Estimates from a network trained on simulations (not first-principles results)

We ran ML-DD-RSH-CAM on Li on Sr's site in Sr6TmAl(BO3)6 in R-3 (remark: further charges may be stable; 4f levels left out) and found that its transition level above valence band (0/-1) is 2.53 eV.
When a $\mathrm{H_{i}}$ center in yttrium fluoride in P6$_{3}$/m, No. 176 is calculated with ML-r²SCAN with HSE06 band edges (remark: further charges may be stable), the transition level above valence band (0/-1) is 7.15 eV.
When a $\mathrm{Co_{Mg}}$ center in Ag$_{2}$MgSiS$_{4}$ in Pmn2$_{1}$, No. 31 is calculated with ML-r²SCAN with HSE06 band edges (remark: further charges may be stable), the transition level above valence band (0/-1) is 2.20 eV.
When a $\mathrm{C_{O}}$ center in periclase (magnesium oxide) is calculated with ML-r²SCAN with HSE06 band edges (remark: further charges may be stable), the transition level above valence band (0/-1) is 3.79 eV.
We ran ML-r²SCAN+rVV10 with HSE06 band edges on a $\mathrm{Sn_{Te}}$ center in tungsten ditelluride in P6$_{3}$/mmc, No. 194 (remark: further charges may be stable) and found that its transition level above valence band (0/-1) is 0.51 eV.
We ran ML-r²SCAN with HSE06 band edges on a $\mathrm{V_{P}}$ center in ZnSiAsP in Cc, No. 9 (remark: further charges may be stable) and found that its transition level above valence band (0/-1) is 0.96 eV.
When a $\mathrm{O_{i}}$ center in Al$_{7}$O$_{2}$F$_{17}$ in Cc, No. 9 is calculated with ML-r²SCAN with HSE06 band edges (remark: further charges may be stable), the transition level above valence band (0/-1) is 4.08 eV.
We ran ML-r²SCAN+rVV10 with HSE06 band edges on a $\mathrm{Si_{V}}$ center in vanadium pentoxide in C2/m, No. 12 (remark: further charges may be stable) and found that its transition level above valence band (0/-1) is 1.89 eV.
We ran ML-HSE06 hybrid DFT on Ag on Te's site in Cd2TeSe in P3m1 (remark: further charges may be stable) and found that its transition level above valence band (0/-1) is 1.02 eV.
When a $\mathrm{Al_{Si}}$ center in Sr$_{3}$Ta$_{6}$Si$_{4}$O$_{26}$ in P$\bar{6}$2m, No. 189 is calculated with ML-HSE06 hybrid DFT (remark: further charges may be stable), the transition level above valence band (0/-1) is 0.91 eV.
When a $\mathrm{N_{O}}$ center in La$_{2}$O$_{2}$(O$_{2}$) in C2/m, No. 12 is calculated with ML-r²SCAN with HSE06 band edges (remark: further charges may be stable), the transition level above valence band (0/-1) is 2.70 eV.
When a $\mathrm{Cl_{O}}$ center in gallium molybdate in Pbcn, No. 60 is calculated with ML-r²SCAN with HSE06 band edges (remark: further charges may be stable), the transition level above valence band (0/-1) is 5.15 eV.
We ran ML-r²SCAN with HSE06 band edges on a $\mathrm{Si_{As}}$ center in Ca$_{3}$Ge$_{2}$As$_{4}$ in P2$_{1}$/c, No. 14 (remark: further charges may be stable) and found that its transition level above valence band (0/-1) is 0.25 eV.
We ran ML-DD-RSH-CAM on a $\mathrm{N_{O}}$ center in Ba$_{2}$GaNbO$_{6}$ in Fm$\bar{3}$m, No. 225 (remark: further charges may be stable) and found that its transition level above valence band (0/-1) is 2.43 eV.
When a $\mathrm{W_{Nb}}$ center in wolframite-type indium niobate is calculated with ML-HSE06 hybrid DFT (remark: further charges may be stable), the transition level above valence band (0/-1) is 4.44 eV.
We ran ML-r²SCAN+rVV10 with HSE06 band edges on a $\mathrm{La_{Po}}$ center in Sr$_{2}$P$_{2}$Po$_{6}$ in P2$_{1}$/c, No. 14 (remark: further charges may be stable) and found that its transition level above valence band (0/-1) is 0.37 eV.